Machine-learning estimates, not calculations

We ran ML-estimated r²SCAN+rVV10 on Na$_{3}$As (0001) on top of InAs (100) and found that its W$_{sep}$ is 1 J/m2. When Ag (111)/RhSi (001) is calculated with ML-estimated r²SCAN+rVV10 (remark: this method has passed no lab check, and failed one on pairs that react), the W$_{sep}$ is 2.1 J/m2. We ran ML-estimated r²SCAN+rVV10 on Cu$_{3}$Au (111)/rutile-type GeO$_{2}$ (100) (remark: this method failed a lab check: a work of adhesion's change between two substrates) and found that its W$_{sep}$ is 0.7 J/m2. We ran ML-estimated r²SCAN+rVV10 on I41md NbP(001) on P63/mmc Hf(10-11) and found that its W$_{sep}$ is 4.3 J/m2.